Estimated by a model fitted to DFT

ML-predicted r2SCAN gives Co(i) with charge +1 in polar orthorhombic HfO2 an activation energy for migration of 1.95 eV.
surrogate r2SCAN predicts that Pt_i^+4 in Al2O3 (corundum) has an activation energy for migration of 4.23 eV.
estimated HSE06 gives Si occupying one O site with Sn at a site normally held by In as its nearest neighbour in bixbyite In2O3 (Ia-3) an association energy for Si_O(-1) + Sn_In(+1) → Si_O–Sn_In(0) of 0.85 eV.
ML-estimated HSE06 predicts that an extra, interstitial H atom beside substitutional Mn on the Zn sublattice in wurtzite ZnO has a binding energy in the neutral charge state of 0.2 eV.
ML-r2SCAN predicts that Ge_i carrying total charge +4 in MgO (Fm-3m) (rock-salt) has a hopping barrier for long-range diffusion of 2.1 eV.
estimated DFT-HSE06 gives the Ga vacancy next to a vanadium interstitial defect in wurtzite GaN (No. 186) an E_bind (isolated defects minus complex) for E_F at the CBM of 3.91 eV.
ML-HSE06 predicts that the F_i-Fe_i complex in diamond cubic Si has a fixed-charge binding energy (q = 0) of 1 eV.
surrogate r2SCAN gives Lu in interstitial configuration in the +3 charge state in SiC (P63mc) (4H) a hopping barrier for long-range diffusion of 2.38 eV.
ML-predicted HSE06 predicts that a nearest-neighbor pair of Zn at a Ga site and substitutional Be on the Ga sublattice in InGaZnO4 (P2/m) (an ordered alloy) has a binding energy for Be_Ga(0) + Zn_Ga(0) → Be_Ga–Zn_Ga(0) of 0.47 eV.
estimated HSE06 predicts that a vacancy on the O sublattice in the first coordination shell of one I atom in place of a host O atom in cubic Y2O3 (Ia-3) (remark: shallow levels aren't counted) has a (+1/-1) level measured from the valence band maximum of 4.84 eV.
surrogate HSE06 predicts that a Li atom at an interstitial site beside B substituting for Al in wurtzite AlN has a complex binding energy, B_Al(0) + Li_i(+1) → B_Al–Li_i(+1) of 0.49 eV.
surrogate HSE06 predicts that the nearest-neighbour pair of N at a site normally held by S and the Be interstitial in bulk 2H-MoS2 has a defect-pair binding energy for N_S(-1) + Be_i(+2) → N_S–Be_i(+1) of 2.33 eV.